Q: What does ML-DFT (PBEsol) give for SrMo2O6 in I4/mmm?
A: The formation energy is -2.33 eV per atom.

Task: estimate the ML-DFT (r2SCAN) result for Rb2NaZnF6 in Fm-3m.
Answer: plasma frequency 0.92 eV